Estimates for ideal, clean interfaces

- TiTe2(0001) on Sc2Si2O7(110): ML-estimated r2SCAN+rVV10 (remark: this method failed a lab check: work of separation) interfacial work of separation 0.3 J/m^2
- AgAlO2(10-10) on tetragonal GeO2(110): ML-estimated r2SCAN+rVV10 interfacial work of separation 0.51 J/m^2
- CuAl2(110) on Os(0001): ML-estimated r2SCAN+rVV10 interfacial work of separation 4.62 J/m^2
- Rh(001) deposited on C-terminated W2C(110): ML-estimated r2SCAN+rVV10 (remark: this method has passed no lab check, and failed one on pairs that react) interfacial work of separation 4.32 J/m^2
- SrAg5(0001) on Hf(0001): ML-estimated r2SCAN+rVV10 interfacial work of separation 3.14 J/m^2
- monoclinic Al2O3(100) on ScF3(100): ML-estimated r2SCAN+rVV10 interfacial work of separation 0.54 J/m^2
- RbHoS2(10-14) on Si2N2O(100): ML-estimated r2SCAN+rVV10 interfacial work of separation 1.32 J/m^2
- Ca4As2O(101) on ZnF2(110): ML-estimated r2SCAN+rVV10 interfacial work of separation 1.3 J/m^2